triclinic GaSe₂ [P-1], Ga–Se antisite pair, charge: 0
functional: ML-r2SCAN+rVV10
energy cost of swapping two nearby atoms: 2.20 eV

monoclinic Dy₃SbS₆ [P2₁/m], Dy–Sb antisite pair, charge: 0
functional: ML-r2SCAN+rVV10
energy cost of swapping two nearby atoms: 0.12 eV

Sc4SiAs2Se [P2/m], As and Si on each other's sites, charge: 0
functional: ML-r2SCAN+rVV10
energy cost of swapping two nearby atoms: -0.02 eV

monoclinic MgMoO₄ [P2/c], Mg–Mo antisite pair, charge: 0
functional: ML-r2SCAN
energy cost of swapping two nearby atoms: 4.22 eV